The following values are all machine-learning estimates of the named functional's results, rather than calculations or measurements. Some random noise has been added.

Question: For Pd (001) deposited over 13.2 atoms/nm² of Mn on Y2SiO5 (-111) (remark: not checked against measurements), what is the work of separation in surrogate DFT (r2SCAN)? Answer: about 1.7 J/m2.
[surrogate DFT (r2SCAN)] The relaxed work of separation (cost per unit area of detaching the film, with the impurity on the more favourable face) for rutile-structured TiO2 (100) coated with V (110), with 4.9 C atoms per square nanometre at the boundary (remark: not checked against measurements) is 1.93 J/m2.
For the TiN (001)/TiSi (210) boundary decorated with Mg at an areal density of 7.2 nm^-2 (remark: this method has passed no lab check, and failed one on pairs that react), the relaxed film-substrate work of separation expected from surrogate r2SCAN+rVV10 is about 1.7 J/m2.
The surrogate DFT (r2SCAN) value of the work of separation after relaxation for the Ru (0001)/Pd2Si (11-21) stack with 7.5e14 atoms/cm² of O between the layers (remark: not checked against measurements) is 1.48 J/m2.
Evaluating the work of adhesion (energy per area to part the interface into relaxed surfaces, leaving the impurity where the energy is lower) for IrO2 (110) covered first with 6.7 atoms/nm² of H and then with RuAl (110) (remark: not checked against measurements) with surrogate DFT (r2SCAN) gives 1.6 J/m2.
The predicted film-substrate work of separation (including relaxation, with the impurity remaining on the surface where it is more stable) for an interface holding 3.5 S atoms per square nanometre between Tl (0001) and PtCoO2 (11-20) (remark: not checked against measurements), using surrogate DFT (r2SCAN), is 1.1 J/m2.
For a film of Pt3Sn (111) on TiC (001) with 2.9 atoms of B per square nanometre at the interface (remark: this method has passed no lab check, and failed one on pairs that react), surrogate r2SCAN+rVV10 gives the work of adhesion (energy per area to part the interface into relaxed surfaces, leaving the impurity where the energy is lower) as 2.7 J/m2.
